Machine-learning estimates, not calculations

ML-predicted HSE06 gives a nearest-neighbor pair of O replacing a Si atom and substitutional Ga on the Si sublattice in zinc-blende SiGe (F-43m) (an ordered alloy) a binding energy when E_F lies at the valence band's top of 0.72 eV.

ML-r2SCAN predicts that Re_i in the +5 charge state in SrTiO3 (I4/mcm) (tetragonal) has a kinetic barrier to long-range diffusion of 2.98 eV.

estimated HSE06 predicts that the S_O-Be_i complex in monoclinic HfO2 has a binding energy with pair and constituents neutral of 0.45 eV.

ML-predicted HSE06 gives I on N's site next to Te on N's site in wurtzite GaN (P63mc) a charge-conserving binding energy for I_N(0) + Te_N(+1) → I_N–Te_N(+1) of 0.11 eV.

ML-estimated HSE06 gives a single F interstitial in the first coordination shell of Br at a site normally held by O in hexagonal La2O3 (P-3m1) a binding energy at E_F = the conduction band's bottom of 0.45 eV.

estimated hybrid DFT (HSE06) predicts that vacancy-assisted diffusion of substitutional vanadium on Si sites in SiC (F$\bar{4}$3m) (3C, neutral) has a migration barrier of 5.42 eV.

ML-predicted HSE06 gives the In_Sn-Mg_Sn complex in rutile SnO2 a complex binding energy for total charge -1 of 0.55 eV.

surrogate HSE06 gives a complex of a single Li interstitial and F on the O sublattice at nearest-neighbour separation in alpha-Al2O3 (R-3c) a binding energy (positive if they attract) (between neutral defects) of 2.5 eV.

surrogate HSE06 gives K on In's site next to interstitial In in zinc-blende InP a binding energy for all-neutral constituents of 2.93 eV.

ML-estimated HSE06 gives C on N's site next to Zn on Al's site in wurtzite AlN (P63mc) a binding energy (positive if they attract) (C_N(0) + Zn_Al(0) → C_N–Zn_Al(0)) of 1.06 eV.

ML-estimated HSE06 predicts that a F interstitial beside substitutional Al on the Ge sublattice in α-quartz GeO2 (P3121) (remark: shallow levels aren't counted) has a E(-1/-2) − E_VBM of 3.14 eV.

surrogate r2SCAN gives Re(i) carrying total charge +4 in HfZrO4 (Pc) (ordered ferroelectric) a migration energy of 2.5 eV.